At the ML-r2SCAN+rVV10 with HSE06 band edges level, InGaO3(11-20) covered by tetragonal ZrO2(100) shows a VBO (film relative to the substrate) of -0.1 eV.